Estimates, from a fitted model

For each compound: ML-estimated fusion temperature [K]; ML-estimated bulk modulus B [gigapascals]; ML-estimated heat of formation [eV/atom]; ML-estimated Debye temperature [kelvins]; ML-estimated linear thermal expansion coefficient [10⁻⁶/K]
Fe<sub>8</sub>In<sub>9</sub>Lu<sub>26</sub> = 1300 72 -0.38 214 12
tetragonal Sn<sub>2</sub>Cu (I4/mcm, tetragonal) = 660 72 -0.06 229 19
HfHg = 1700 112 -0.23 206 13
Re<sub>3</sub>Te<sub>7</sub>Cl<sub>7</sub> = 800 24.2 -0.48 155 19
K3ScCl6 = 950 17.6 -2.35 226 30
ZnMg = 830 52 -0.12 347 24
Pd<sub>3</sub>PrCs<sub>9</sub>Br<sub>24</sub> = 760 11.4 -1.41 112 40
BiAlLaBr<sub>9</sub> = 630 15.7 -1.43 127 25
CrAgTi<sub>2</sub>S<sub>6</sub> = 1400 70 -1.12 304 14
TiBi<sub>2</sub>O<sub>5</sub> = 1300 58 -2.03 303 9
Cr<sub>0.98</sub>Y<sub>0.02</sub>Pb<sub>2</sub>O<sub>5</sub> = 1200 40.7 -1.54 215 23
In<sub>2</sub>AsHS<sub>5</sub> = 870 25.6 -0.43 204 16
Ba<sub>3</sub>As<sub>2</sub> = 1600 33.5 -1.24 175 17
Ag<sub>2</sub>S<sub>5</sub> = 660 27.5 -0.04 198 18
PbNa<sub>6</sub>Se<sub>5</sub> = 1000 24.1 -1.01 203 30
CuBiAs<sub>2</sub>Se<sub>6</sub> = 770 33.3 -0.19 175 14